Estimated by a model fitted to DFT

When an extra K atom between lattice sites and the C_N substitutional defect on neighbouring sites in wurtzite GaN is calculated with ML-predicted HSE06, the binding energy (Fermi level at the valence band's top) is -0.06 eV. We ran ML-estimated HSE06 on a nearest-neighbor pair of an extra, interstitial potassium atom and substitutional tungsten on the hafnium sublattice in monoclinic HfO2 and found that its neutral-state association energy is 1.23 eV. We ran ML-estimated HSE06 on a complex of a lutetium substitutional on silicon and a vanadium substitutional on silicon in 4H-carborundum (space group P6₃mc, no. 186) (remark: shallow levels aren't counted) and found that its (1−/2−) level relative to the valence band maximum is 2.67 eV. When Ti in place of one Al atom beside Ba substituting for Al in α-Al2O3 is calculated with ML-predicted HSE06 (remark: shallow levels aren't counted), the energy of the 0/-1 transition above the valence band top is 4.79 eV. We ran ML-HSE06 on indium at a zirconium site paired with nitrogen in place of one oxygen atom in monoclinic ZrO2 and found that its binding energy for In_Zr(-1) + N_O(+2) → In_Zr–N_O(+1) is 0.83 eV. We ran ML-estimated HSE06 on the vanadium interstitial neighboring substitutional Te in diamond cubic Si (remark: shallow levels aren't counted) and found that its transition level ε(2+/+) measured from the VBM is 0.3 eV. We ran ML-predicted HSE06 on interstitial Na beside a La_Hf substitution in Hf0.5Zr0.5O2 in hafnia's polar orthorhombic form, with Hf and Zr in alternate (001) planes and found that its defect-pair binding energy for La_Hf(-1) + Na_i(-1) + e⁻ → La_Hf–Na_i(-3) is 0.34 eV. We ran estimated HSE06 on a Ta_Si substitution beside substitutional Hf on the Si sublattice in β-Si3N4 and found that its complex binding energy, Hf_Si(0) + Ta_Si(+1) → Hf_Si–Ta_Si(+1) is 0.16 eV.